Approximate values: calculated results with some random noise added.

The predicted barrier to long-range migration in three dimensions for As migration by the interstitial mechanism in Y2O3 (Ia-3, bixbyite, charge -1), using approximate r²SCAN, is about 0.95 eV.
For reference, the approximate HSE (-1/-2) CTL below the CBM for a vacant O site complexed with a S-on-O substitution (Va_O–S_O) in alpha-quartz silica (P3₂21) (remark: S_O–v_O(-2) has rearranged away from the named sites; the host may rearrange around S_O–v_O(-2)) is about 0.55 eV.
Using approximate r2SCAN (VASP, relaxed, spin orbit: False), we find that the segregation energy relative to the bulk for the Sb_Si defect coordinated to 3 Ge and 1 Si at site 1 in plane 2 of Si₀.₅Ge₀.₅/a-Ti₀.₅₀(Si,Ge)0.50 junction sample 11 is about -0.8 eV.
The approximate r²SCAN value of the total energy with the impurity replacing Si in the first atomic layer of Si minus that with it at the main interface site for substitutional Sn on Ge or Si sites at the Si₀.₇₅Ge₀.₂₅/Si(110) interface (1.19×10¹⁴ per cm²) (remark: the alloy is an ordered stand-in) is about 0.02 eV.
Question: For a vacant O site (Va_O) in alpha-quartz germania, what is the metastable (+1/0) CTL below the CBM in approximate HSE? Answer: 4.20 eV.
The approximate HSE value of the metastable (+2/+1) CTL above the VBM for a N-on-O substitution (N_O) in zinc oxide (ZnO) is about 0.1 eV.
Within approximate HSE, the pair binding energy (F_O• + Va_Zn× -> (F_O–Va_Zn)•, positive = bound) for a vacant Zn site complexed with a F-on-O substitution (Va_Zn–F_O) in zinc oxide (ZnO) comes to about 0.82 eV.
The approximate HSE06 + SOC segregation energy relative to the bulk for substitutional C on Ge site 3 of plane 4, with 2 Ge and 2 Si nearest neighbors, in sample 1 of an amorphous Ti₀.₅₀(Si,Ge)0.50 contact to Si₀.₅Ge₀.₅ is about 0.3 eV.
For a system consisting of a NiAs contact to AlGaN₂ (10-10) (remark: this method failed its lab check), the approximate r2SCAN with HSE06 band edges electron Schottky barrier is about 1.48 eV.
Q: What is the approximate HSE pair binding energy (Ta_Hf′′′′′ + Oᵢ′′ -> (Ta_Hf–Oᵢ)′′′′′′′, positive = bound) for interstitial O complexed with a Ta-on-Hf substitution (Oᵢ–Ta_Hf) in monoclinic HZO (HfZrO₄) (Pc, an ordered alloy) (remark: the host may rearrange around Ta_Hf–O_i(-7); Ta_Hf–O_i(-7) may not be converged; some electrons of Ta_Hf–O_i(-7) may be the host's own; Ta_Hf(-5) may not be converged)? A: about -0.32 eV.
Property: segregation energy from bulk GaAs; system: In in place of Al or Ga at the interface of AlAs on GaAs(001) (1.56×10¹⁴ per cm²); approximate HSE value: -0.02 eV.
The predicted (+2/+1) CTL above the VBM for Te at a substitutional site complexed with Au at a substitutional site (Te_Si–Au_Si) in silicon (Si) (remark: at or just beyond a band edge in HSE06), using approximate HSE, is about -0.3 eV.
In the approximate HSE description of the Na interstitial complexed with Ge at a substitutional site (Naᵢ–Ge_Si) in silicon (Si), the pair binding energy (neutral defects, positive = bound) is -0.24 eV.
Based on approximate HSE06 + SOC, the valence band lineup (In₀.₅₆₂₅Ga₀.₄₃₇₅P₀.₉₃₇₅Sb₀.₀₆₂₅ measured from ZnS₀.₃₇₅Se₀.₆₂₅) for In0.5625Ga0.4375P0.9375Sb0.0625/ZnS0.375Se0.625 on GaAs(110) is estimated at about 1.0 eV.
